Machine-learning estimates, not calculations

ML-HSE06 predicts that the Cl_N-Mg_B complex in bulk hexagonal BN (remark: shallow levels aren't counted) has a location of ε(0/-1) above the valence band edge of 4.85 eV.

estimated HSE06 gives substitutional O on the C site in the first coordination shell of a single Fe interstitial in diamond (remark: shallow levels aren't counted) a +1/0 thermodynamic level (from VBM) of 2.26 eV.

surrogate hybrid DFT (HSE06) gives Li on Al's site next to interstitial vanadium (V, which isn't a vacancy) in wurtzite AlN in P63mc (remark: shallow levels aren't counted) a transition level above valence band (+1/0) of 2.29 eV.

ML-HSE06 predicts that Si at a site normally held by O and the Zn-on-In substitution side by side in bixbyite In2O3 in Ia-3 (remark: shallow levels aren't counted) has a thermodynamic charge transition level (+3/+1) from the valence band of 2.35 eV.

estimated HSE06 gives the nearest-neighbour configuration of a single Sc atom replacing Hf and one S atom in place of a host O atom in polar orthorhombic HfO2 (remark: shallow levels aren't counted) a transition level above valence band (+7/+5) of 0.69 eV.

ML-HSE06 gives the Cu_Hf-Se_O pair in Hf0.5Zr0.5O2 in hafnia's polar orthorhombic form, with Hf and Zr in alternate (001) planes (remark: shallow levels aren't counted) a thermodynamic +1/-1 level above the valence band of 2.1 eV.

ML-estimated HSE06 predicts that C substituting for Ga with substitutional C on the Ga site as its nearest neighbour in zinc-blende GaP (remark: shallow levels aren't counted) has a ε(+2/0) above the valence band maximum of 0.89 eV.

surrogate HSE06 predicts that a vacancy of Be next to interstitial Fe in wurtzite BeO (remark: shallow levels aren't counted) has a +1/0 ionization level above the VBM of 1.97 eV.

ML-HSE06 gives Si at a site normally held by Ga next to Hf at a site normally held by Ga in zinc-blende GaAs (remark: shallow levels aren't counted) a transition level above valence band (+1/0) of 1.33 eV.

ML-HSE06 predicts that Sc on Si's site next to Zr on Si's site in beta-Si3N4 in P63/m (remark: shallow levels aren't counted) has a ε(0/-1) above the valence band maximum of 0.68 eV.

ML-estimated HSE06 predicts that Ta at a site normally held by Ga and the C_O substitutional defect side by side in monoclinic Ga2O3 (remark: shallow levels aren't counted) has a transition level above valence band (+2/0) of 2.65 eV.

ML-predicted HSE06 predicts that the Sr_Al-Cu_i pair in sapphire (Al2O3) (remark: shallow levels aren't counted) has a (+1/0) level measured from the valence band maximum of 3.16 eV.

estimated HSE06 gives Hf at a site normally held by B and a single Ge atom replacing B on neighbouring sites in c-BAs (remark: shallow levels aren't counted) a +2/+1 level relative to the VBM of 1.71 eV.

ML-predicted HSE06 gives one Ni atom in an interstitial position adjacent to a single Hf atom replacing Zn in ZnTe in F-43m (remark: shallow levels aren't counted) a transition level above valence band (+2/0) of 1.39 eV.

estimated HSE06 gives Mn on Sn's site next to Si on Sn's site in rutile SnO2 (remark: shallow levels aren't counted) a thermodynamic 0/-1 level above the valence band of 2.48 eV.

ML-predicted HSE06 predicts that lithium at a gallium site paired with titanium in place of one gallium atom in wurtzite GaN in P63mc (remark: shallow levels aren't counted) has a ε(0/-1) referenced to the valence band edge of 0.71 eV.

surrogate HSE06 gives an extra Co atom between lattice sites with the I_O substitutional defect as its nearest neighbour in cubic Sc2O3 in Ia-3 (remark: shallow levels aren't counted) a 0/-1 level relative to the VBM of 5.07 eV.

estimated HSE06 gives one Sn atom in place of a host C atom in the first coordination shell of Be at a site normally held by C in 4H-SiC (remark: shallow levels aren't counted) a ε(+2/+1) above the valence band maximum of 0.35 eV.

ML-HSE06 predicts that the nearest-neighbour configuration of substitutional Al on the Si site and Se occupying one Si site in SiGe, ordered as zinc blende (the real alloy is random) (remark: shallow levels aren't counted) has a ε(+1/0) referenced to the valence band edge of 0.72 eV.

estimated HSE06 gives the Sc-on-Si substitution adjacent to a single Si vacancy in ZrSiO4 in I41/amd (remark: shallow levels aren't counted) a transition level above valence band (-1/-2) of 2.6 eV.

estimated HSE06 predicts that C on F's site next to W on Ca's site in fluorite CaF2 (remark: shallow levels aren't counted) has a ε(+7/+5) referenced to the valence band edge of 2.92 eV.

ML-estimated HSE06 gives a nearest-neighbor pair of a Cl atom at an interstitial site and Zn substituting for Y in C-type Y2O3 (remark: shallow levels aren't counted) a E(-1/-2) − E_VBM of 3.11 eV.

surrogate HSE06 gives the nearest-neighbour configuration of the Si-on-Mo substitution and the N_S substitutional defect in 2H-MoS2 (remark: shallow levels aren't counted) a transition level above valence band (-2/-3) of 1.36 eV.

ML-predicted HSE06 predicts that Fe at an interstitial site and an interstitial Se atom side by side in bulk 2H-WSe2 (remark: shallow levels aren't counted) has a +2/+1 charge-state transition energy above the VBM of 0.51 eV.

estimated HSE06 predicts that the nearest-neighbour configuration of Sc occupying one Zr site and one Zn atom in place of a host Zr atom in m-ZrO2 (remark: shallow levels aren't counted) has a thermodynamic charge transition level (-1/-3) from the valence band of 1.59 eV.

surrogate HSE06 predicts that a complex of C on the O site and a Si_Al substitution in rhombohedral LaAlO3 (remark: shallow levels aren't counted) has a (+5/+3) level measured from the valence band maximum of 2.25 eV.

ML-HSE06 predicts that the nearest-neighbour pair of Be on the Si sublattice and the Li_i defect in alpha-quartz SiO2 in P3221 (remark: shallow levels aren't counted) has a thermodynamic charge transition level (+1/0) from the valence band of 0.83 eV.

ML-estimated HSE06 gives a single W atom replacing Ga and substitutional Y on the Zn site on neighbouring sites in InGaZnO4 in P2/m (an ordered alloy) (remark: shallow levels aren't counted) a transition level for +3/+2 relative to the VBM of 2.25 eV.

surrogate HSE06 gives Al on Ge's site next to As on O's site in quartz-type GeO2 (remark: shallow levels aren't counted) a transition level above valence band (0/-1) of 3.7 eV.

ML-predicted HSE06 gives a nearest-neighbor pair of Mo at a Ti site and a Ga atom occupying a Ti site in rutile TiO2 (remark: shallow levels aren't counted) a 0/-1 level relative to the VBM of 2.96 eV.

estimated HSE06 predicts that the Ag-on-Zn substitution as a nearest neighbour of one Si atom in place of a host Zn atom in cubic ZnS (remark: shallow levels aren't counted) has a location of ε(+1/-1) above the valence band edge of 2.8 eV.

surrogate HSE06 gives a Fe atom occupying a Mg site paired with a P_Mg substitution in periclase (MgO) (remark: shallow levels aren't counted) a thermodynamic +3/+2 level above the valence band of 2.74 eV.